Compound & Symmetry & Method & Static dielectric constant ε_0 \\
\hline
SrCrSeO₆ & C2 & ML-r2SCAN and HSE06 & 12.4 \\
Y₆SO₁₂ & R3̄ & ML-DFT-r2SCAN & 15.7 \\
H₆Ru₂Pt₆Pb₃O₁₈ & P2₁ & ML-r2SCAN and r2SCAN+rVV10 & 18.0 \\
Ba2Co(SeO3)2Cl2 & P21/c & ML-r2SCAN+U and HSE06 & 9.9 \\
CuPo2O5 & C2/m & ML-PBE0 & 25.4 \\
La3Ga5O12 & Ia-3d & ML-r2SCANh & 13.3 \\
Ba₃MgTaSbO₉ & P3m1 & ML-DFT-r2SCAN & 20.3 \\
InAl₂N₃ & Cm & ML-r2SCANh & 9.2 \\
CaWO4 & P2/c & ML-r2SCAN+U & 13.3 \\
BiSb₃₁O₄₈ & P1 & ML-r2SCAN and HSE06 & 25.8 \\
BaSr₇Mo₄Se₄O₂₄ & P2 & ML-r2SCAN+U and HSE06 & 18.5 \\
MnTeOs₂S₂ & C2/m & ML-HSEsol & 19.1 \\